At the ML-r2SCAN level, SrCaCr2O8 (I-4m2) shows an ion-clamped dielectric constant of 3.35.
According to ML-r²SCAN and PBEsol+U, PtCrAgO4 (Imma) has an ion-clamped dielectric constant of 9.0.
At the ML-HSE06 level, Ba5Fe4S11 (Pmn21) shows an ion-clamped dielectric constant of 5.64.
At the ML-r2SCAN level, Zn5TaC12N21 (Cmc21) shows an optical dielectric constant calculated with r2SCAN of 3.36.
At the ML-HSE06 level, BeCN2 (I-4m2) shows an ion-clamped dielectric constant of 3.41.
According to ML-HSE06, Cu3Cd2Y9Si3S23 (P-1) has an ion-clamped dielectric constant of 6.21.
At the ML-HSE06 level, ZrCe3O8 (Pm-3m) shows an ion-clamped dielectric constant of 5.91.
At the ML-r2SCAN level, AlHgCsSe3 (C2/c) shows an ion-clamped dielectric constant of 5.15.
According to ML-r2SCAN, CrAlLa3S7 (P63) has an ion-clamped dielectric constant of 6.69.
According to ML-HSE06, on the structure from r²SCAN, ZrPb3O5 (I4mm) has a high-frequency dielectric constant (HSE06) of 5.30.
At the ML-HSE06 level, ScMn2TaO6 (R3) shows an ion-clamped dielectric constant of 4.41.
At the ML-r²SCAN and r²SCAN+rVV10 level, Ga2O5 (Cmc21) shows an ion-clamped dielectric constant of 3.25.
According to ML-HSE06, Cu3V2O8 (P21/c) has an ion-clamped dielectric constant of 4.52.
According to ML-HSE06, Ra2PaAmO6 (Fm-3m) has an ion-clamped dielectric constant of 4.08.
According to ML-HSE06, Rb3HSe2O8 (C2/c) has an ion-clamped dielectric constant of 2.38.
According to ML-HSE06, B2CS (I-42d) has an ion-clamped dielectric constant of 7.06.